# Estimates from a network trained on simulations (not first-principles results)

With ML-r2SCAN+rVV10, we obtain for Mg2P2Sn6 (C2/m) a CB1–CB2 separation of 0.26 eV. Calculations on MgH2Cl2 (P42/mmc) with ML-r2SCAN+rVV10 yield a CB1–CB2 separation of 0.29 eV. With ML-DFT-r2SCAN, we obtain for Y2TeO6 (P212121) a CB1–CB2 separation of 0.36 eV. Calculations on Be2B24P (C222) with ML-DFT-r2SCAN yield a CB1–CB2 separation of 0.54 eV. With ML-r2SCAN+rVV10, we obtain for In6Na2KTe6P3 (Cm) a CB1–CB2 separation of 0.73 eV. Calculations on Sr3In2(SeS3)6 (P21/c) with ML-DFT-r2SCAN yield a CB1–CB2 separation of 0.00 eV. Calculations on C18H22Br4N10O3Re2 (C2/m) with ML-r2SCAN+rVV10 yield a CB1–CB2 separation of 0.02 eV. Calculations on In5La2B4O16 (P1) with ML-DFT-r2SCAN yield a CB1–CB2 separation of 1.93 eV. With ML-r2SCAN+rVV10, we obtain for ZnHg2SeS2 (Cmc21) a CB1–CB2 separation of 1.56 eV. With ML-r2SCAN+rVV10, we obtain for BiAg3Se3 (R-3) a CB1–CB2 separation of 0.33 eV. Calculations on alpha-beryllium dibromide with ML-r2SCAN+rVV10 yield a CB1–CB2 separation of 0.38 eV. Calculations on C16H22SZr (P-1) with ML-r2SCAN+rVV10 yield a CB1–CB2 separation of 0.08 eV. Calculations on C6H6N9Au3O3 (P-62c) with ML-r2SCAN+rVV10 yield a CB1–CB2 separation of 0.01 eV. With ML-DFT-r2SCAN, we obtain for Os6Ba2S11 (R-3c) a CB1–CB2 separation of 0.03 eV. Calculations on Te3H7N4Br (C2/c) with ML-r2SCAN+rVV10 yield a CB1–CB2 separation of 0.20 eV. With ML-r2SCAN+rVV10, we obtain for CrTlRbSe4 (P21/m) a CB1–CB2 separation of 0.08 eV. Calculations on HgBe7Te8 (P1) with ML-DFT-r2SCAN yield a CB1–CB2 separation of 0.15 eV. With ML-DFT-r2SCAN, we obtain for SnGaSrH (P3m1) a CB1–CB2 separation of 1.10 eV. Calculations on dysprosium oxide fluoride (Pnma) with ML-DFT-r2SCAN yield a CB1–CB2 separation of 0.20 eV. With ML-DFT-r2SCAN, we obtain for GaCd2AgSe4 (I-42m) a CB1–CB2 separation of 2.14 eV. With ML-r2SCAN+rVV10, we obtain for NaCaLaCl6 (P-31c) a CB1–CB2 separation of 0.00 eV. With ML-r2SCAN+rVV10, we obtain for LaAsS4 (P21/c) a CB1–CB2 separation of 0.12 eV. With ML-r2SCAN+rVV10, we obtain for LiTlAc2Te4 (P2/m) a CB1–CB2 separation of 0.46 eV. With ML-r2SCAN+rVV10, we obtain for RbLiSnTe2 (C2/m) a CB1–CB2 separation of 0.61 eV. Calculations on SnScSbS5 (P21/m) with ML-r2SCAN+rVV10 yield a CB1–CB2 separation of 0.29 eV. Calculations on PdCs4S4 (P3m1) with ML-r2SCAN+rVV10 yield a CB1–CB2 separation of 0.21 eV. Calculations on GaNa6Sb3 (P-1) with ML-DFT-r2SCAN yield a CB1–CB2 separation of 0.20 eV. With ML-r2SCAN+rVV10, we obtain for C8H2Cl3NO4Pb (P31) a CB1–CB2 separation of 0.03 eV. With ML-r2SCAN+rVV10, we obtain for ZnCs2Te4 (C2/m) a CB1–CB2 separation of 0.37 eV. Calculations on ReCO4N3H6 (P-1) with ML-r2SCAN+rVV10 yield a CB1–CB2 separation of 0.01 eV. With ML-r2SCAN+rVV10, we obtain for Ir4Cd2ZnCl2F6 (P21) a CB1–CB2 separation of 0.19 eV. With ML-r2SCAN+rVV10, we obtain for C30H24N4 (P-1) a CB1–CB2 separation of 0.13 eV.